Output of a DFT surrogate for possibly hypothetical materials (not first-principles results)

When amorphous GeO<sub>2</sub>-Al<sub>2</sub>O<sub>3</sub>-Y<sub>2</sub>O<sub>3</sub> (molar ratio 80.2:15:4.8) is calculated with ML-DFT (r2SCAN) (remark: a learned potential made the glass), the energy of formation per atom is -2.45 eV atom⁻¹.
When a neutral O vacancy (VO) in tetragonal Mg<sub>2</sub>ZnMnO<sub>4</sub> [I-42m, No. 121] (oxygen chemical potential at its upper limit) is calculated with ML-r²SCAN+U, the formation enthalpy is 5.48 eV.